Calculated results with some random noise added

{"formula": "baddeleyite-type hafnium(IV) oxide", "case": "(Lu_Hf–Al_Hf) defect complex", "xc": "approximate HSE06", "remark": "the host may rearrange around Al_Hf–Lu_Hf(+1); a lower state of Al_Hf–Lu_Hf(+1) may be missing; the host may rearrange around Al_Hf(+1)", "binding energy E_b ((Al_Hf-Lu_Hf)⁺¹ from Al_Hf⁺¹ + Lu_Hf⁰, positive if bound) [eV]": 1.66}
{"formula": "zinc-blende gallium monoarsenide", "sg": "F-43m", "case": "(B_Ga–As_Ga) defect complex", "xc": "approximate HSE06", "binding energy E_b (neutral pair from neutral constituents, positive if bound) [eV]": 0.4}